Surrogate-model predictions

Q: What does ML-HSE06 give for a pair made of Ti on the Si site and a vanadium interstitial in β-N4Si3?
A: The complex binding energy ((Ti_Si-vanadium_i)²⁻ from Ti_Si⁻ + vanadium_i⁻, energy cost of separating the pair) is 0.83 eV.

Q: What does ML-predicted HSE06 give for Ag on Zn's site next to a vacancy of O in wurtzite ZnO in P63mc?
A: The complex binding energy ((Ag_Zn-V_O)²⁺ from Ag_Zn⁰ + V_O²⁺, energy cost of separating the pair) is 0.74 eV.

Task: estimate the ML-predicted HSE06 result for C on Hf's site next to interstitial Na in monoclinic HfO2 in P21/c.
Answer: complex binding energy (neutral pair from neutral constituents, energy cost of separating the pair) 2.74 eV

Task: estimate the estimated HSE06 result for a pair made of B on the C site and a Cr interstitial in 4H-CSi (remark: shallow levels aren't counted).
Answer: (2+/+) thermodynamic transition level above the valence band edge 0.26 eV

Q: What does surrogate HSE06 give for a pair made of interstitial Si and a vanadium interstitial in diamond cubic Si in No. 227?
A: The complex binding energy ((Si_i-vanadium_i)⁺ from Si_i⁰ + vanadium_i⁺, energy cost of separating the pair) is 2.25 eV.

Q: What does estimated r2SCAN give for N-vacancy-assisted migration of N-site S in orthorhombic N2OSi2 (net charge 0)?
A: The migration barrier is 4.77 eV.

Task: estimate the ML-predicted HSE06 result for a pair made of Cl on the N site and Mo on the Ga site in wurtzite GaN in No. 186 (remark: shallow levels aren't counted).
Answer: (5+/4+) thermodynamic transition level above the valence band edge 0.05 eV

Task: estimate the ML-estimated r2SCAN result for interstitial Ta (Ta_i) diffusion in θ-Al2O3 (doubly positive).
Answer: migration barrier 1.4 eV

Q: What does ML-predicted HSE06 give for a pair made of Sb at a substitutional site and Sn at a substitutional site in diamond (C)?
A: The complex binding energy ((Sb_C-Sn_C)⁻ from Sb_C⁺ + Sn_C⁰ + 2 e⁻, energy cost of separating the pair) is -3.05 eV.

Task: estimate the ML-estimated HSE06 result for Al on Zr's site next to a vacancy of Zr in monoclinic ZrO2 in P21/c.
Answer: complex binding energy (Fermi energy at the conduction band edge, energy cost of separating the pair) 0.08 eV

Task: estimate the ML-predicted HSE06 result for a pair made of Si on the B site and Zr on the B site in c-AsB.
Answer: complex binding energy ((Si_B-Zr_B)⁺ from Si_B⁺ + Zr_B⁺ + e⁻, energy cost of separating the pair) -0.24 eV

Q: What does ML-predicted HSE06 give for a pair made of Cd on the Ga site and Zn on the Ga site in cubic AsGa?
A: The complex binding energy ((Cd_Ga-Zn_Ga)²⁻ from Cd_Ga⁻ + Zn_Ga⁻, energy cost of separating the pair) is -0.3 eV.

Task: estimate the ML-estimated HSE06 result for a pair made of a Cr interstitial and interstitial O in low quartz (O2Si).
Answer: complex binding energy (neutral pair from neutral constituents, energy cost of separating the pair) 4.2 eV

Task: estimate the surrogate HSE06 result for Cl on O's site next to K on Ga's site in beta-Ga2O3 in C2/m (remark: shallow levels aren't counted).
Answer: (+/0) thermodynamic transition level above the valence band edge 1.21 eV

Q: What does ML-HSE06 give for interstitial Cd (Cd_i) diffusion in wurtzite AlN (net charge 0)?
A: The migration barrier is 0.56 eV.

Q: What does ML-predicted HSE06 give for interstitial Hf (Hf_i) diffusion in bixbyite O3Y2 (doubly positive)?
A: The migration barrier is 1.94 eV.

Task: estimate the ML-predicted HSE06 result for a pair made of Al on the La site and Si on the La site in A-La2O3 (remark: shallow levels aren't counted).
Answer: (+/−) thermodynamic transition level below the conduction band edge 0.66 eV

Task: estimate the estimated HSE06 result for a pair made of P on the Si site and a Li interstitial in zinc-blende GeSi in No. 216 (long-range-ordered alloy).
Answer: complex binding energy (neutral pair from neutral constituents, energy cost of separating the pair) 0.15 eV

Task: estimate the surrogate HSE06 result for a pair made of Al on the Hf site and In on the Zr site in monoclinic HfO4Zr in No. 7 (long-range-ordered alloy).
Answer: complex binding energy (neutral pair from neutral constituents, energy cost of separating the pair) 1.2 eV

Task: estimate the surrogate HSE06 result for a pair made of Al on the B site and S on the N site in cubic BN in No. 216 (remark: shallow levels aren't counted).
Answer: (+/−) thermodynamic transition level above the valence band edge 5.79 eV